Task: estimate the ML-r2SCAN+rVV10 result for 61.6SiO₂·16.3Al₂O₃·22.1CaO glass (remark: a learned potential made the glass).
Answer: formation energy -3.13 eV/atom

Q: What does ML-r2SCAN with HSE06 band edges give for a Na_Ba center in Ba₆SrZr(BO₃)₆ (R3̄, #148) (remark: further charges may be stable)?
A: The E(0/-) - E_VBM is 1.51 eV.

Q: What does ML-r²SCAN give for largely disordered LuV on Al₂O₃ (remark: a learned potential made the glass)?
A: The work of adhesion W_ad for rigid separation is 4.32 J/m².

Q: What does ML-r²SCAN give for a SrMg₅O₆(001) slab (C2/m, #12)?
A: The IP is 3.87 eV.

Q: What does ML-r2SCAN+rVV10 with HSE06 band edges give for monolayer ZrS3 on Ni(100) (remark: this method failed a lab check)?
A: The n-type SBH is 0.21 eV.

Q: What does ML-r²SCAN give for InGaP₂(001) covered by WIr₃?
A: The interface energy is 1.02 J/m².

Task: estimate the ML-r²SCAN result for a Cu₈P(110) slab (Cmcm, #63).
Answer: WF 4.59 eV

Q: What does ML-r²SCAN give for CsSbO₂ (R3̄c, #167)?
A: The average electron effective mass is 1.15 m_e.

Task: estimate the ML-r²SCAN result for a Na₅P(201) slab (C2/m, #12).
Answer: surface formation energy 0.23 J/m²

Task: estimate the ML-r²SCAN result for the Cs–B antisite pair in Cs₂NpB₂O₇ (C2/c, #15) (charge: 0).
Answer: formation energy of a close antisite pair 4.43 eV

Task: estimate the ML-r²SCAN result for a BaTb₂Ho₂FeCo₂O₁₀(010) slab (Cc, #9) (remark: 4f levels left out).
Answer: IP 3.83 eV

Task: estimate the ML-r2SCAN+U result for potassium hexafluorostannate (K₂SnF₆) (Fm3̄m, #225).
Answer: average electron effective mass 0.68 m_e

Q: What does ML-r2SCAN+rVV10 give for ordered Rb₀.₂₅K₀.₇₅Br (Cmmm, #65)?
A: The ΔE_f is -1.99 eV/atom.

Q: What does ML-r²SCAN give for Ta₇MoSi₁₆ (P222, #16)?
A: The bulk elastic modulus is 195 GPa.

Task: estimate the ML model of a dielectric-dependent hybrid + SOC result for β-Al1.25In0.25Ga0.5O3/β-Al0.75In0.25GaO3 on β-AlIn0.25Ga0.75O3(−201) (remark: this method failed a lab check).
Answer: hole barrier from β-Al₁.₂₅In₀.₂₅Ga₀.₅O₃ into β-Al₀.₇₅In₀.₂₅GaO₃ -0.18 eV

Task: estimate the ML-r2SCAN+rVV10 result for C₄HClN₂S₂ (P2₁/c, #14).
Answer: bulk elastic modulus 13.7 GPa